Al1 Na2 Zn2 (space group Immm) by ML-r2SCAN => plasma energy 5.66 eV
La1 O6 Pd1 V1 (space group P-31m) by ML-r²SCAN+U => hole effective mass m_h* 2.89 mₑ
cadmium hexafluorozirconate (space group Cmme), S_F by ML-r²SCAN with HSE06 band edges (remark: further charges may be stable) => transition level ε(0/+) measured from the VBM 3.64 eV
B4 Mn1 Tb1 (space group Pbam) by ML-r2SCAN => shear modulus G 196 GPa